Crystal  Space group  Functional  Remark  Result
Ca(SCN)$_2$  C2/c  ML-GW (G₀W₀@r2SCAN)  -  predicted band gap 6.00 eV
BaZnSnSe$_4$  I222  ML-r2SCAN  -  mean lattice thermal conductivity with one isotope of each element at 300 K by the Boltzmann equation in r2SCAN 1.50 W/(m K)
RbHfSc$_9$CuTe$_5$  I4/mmm  ML-r2SCAN+rVV10  -  shear modulus 29.1 GPa
Ba3Zn2Ga4  C2/m  ML-r2SCAN  -  formation energy -0.44 eV per atom
CaCuS2  P4/mmm  ML-r2SCAN  -  shear modulus 38.8 GPa
CuZn(110) on top of IrSi(010)  -  ML-r2SCAN+rVV10  this method failed a lab check  work of separation 3.19 J/m²
orthorhombic SrCO$_3$(101)/cubic ZnS(100), fit 2  -  ML-r2SCAN+rVV10  this method failed a lab check  work of separation 0.65 J/m²
Ge–In$_{0.5}$Ga$_{0.5}$As$_{0.25}$P$_{0.75}$ heterointerface, coherently strained to (001)-oriented GaAs  -  ML-HSE06+SOC  this method failed a lab check  hole barrier from the first layer into the second 0.81 eV